Output of a DFT surrogate for real and hypothetical materials (not calculations):

When the GaAs0.5625P0.4375/GaP0.6875Sb0.3125 interface, pseudomorphic on GaAs(001) is calculated with ML-HSE06 with spin–orbit coupling (remark: this method failed a lab check), the electron barrier from the first layer into the second is 0.07 eV.
When the In0.3125Ga0.6875Sb/Hg0.1875Zn0.8125Se0.0625Te0.9375 interface, pseudomorphic on CdSe0.75Te0.25(110) is calculated with ML-HSE06 with spin–orbit coupling (remark: this method failed a lab check), the electron barrier from the first layer into the second is 0.28 eV.